formula & symmetry & method & m$_e$* [m₀] \\
\hline
Mn5Si6Ni2O24 & P4/nmm & ML-r2SCAN+U & 2.35 \\
Sr$_2$BTaO$_6$ & #225 & ML-r2SCAN+U & 0.78 \\
Rb$_3$AgCr$_2$S$_8$ & #164 & ML-r2SCAN meta-GGA & 2.70 \\
Fr$_2$ZnSe$_2$ & #72 & ML-r2SCAN+rVV10 & 0.222 \\
CaU$_2$O$_2$(BiO$_4$)$_2$ & #70 & ML-r2SCAN+U & 21.4 \\
Rb$_3$PaGe$_2$O$_8$ & #164 & ML-r2SCAN meta-GGA & 28 \\
NaTaV$_2$O$_8$ & #62 & ML-r2SCAN meta-GGA & 2.14 \\
NaTlO & #12 & ML-r2SCAN+rVV10 & 0.36 \\
hafnium oxysulfide & #62 & ML-r2SCAN+rVV10 & 0.92 \\
Fr$_2$HfF$_6$ & #12 & ML-r2SCAN meta-GGA & 0.47 \\
K2UInSnBr12 & P-3m1 & ML-r2SCAN+U+rVV10 & 6.0 \\
Pb$_3$SnTi$_2$O$_9$ & #8 & ML-r2SCAN meta-GGA & 1.16 \\
Se$_4$H$_{14}$B$_5$NO$_{11}$ & #2 & ML-r2SCAN+rVV10 & 2.12 \\
Sr$_2$Sc$_2$O$_5$ & #160 & ML-r2SCAN meta-GGA & 0.89 \\
CaAg$_2$O$_4$ & #57 & ML-r2SCAN meta-GGA & 1.49 \\
yttrium oxysulfide & #63 & ML-r2SCAN meta-GGA & 0.85 \\
TlYTe$_2$ & #166 & ML-r2SCAN+rVV10 & 0.64 \\
C9H6O2 & P-1 & ML-r2SCAN meta-GGA & 5.1 \\
Rb2AlH5 & P4/mmm & ML-r2SCAN meta-GGA & 0.49 \\
Cs$_5$U$_3$BiO$_{13}$ & #12 & ML-r2SCAN meta-GGA & 31 \\
Na$_2$LiIrH$_6$ & #164 & ML-r2SCAN meta-GGA & 0.66 \\
V5Zn2CrRuO14 & R-3 & ML-r2SCAN+U & 7.2 \\
BaBi$_2$Se$_4$ & #166 & ML-r2SCAN+rVV10 & 0.232 \\
Al$_2$InGaTe$_4$ & #156 & ML-r2SCAN+rVV10 & 0.39 \\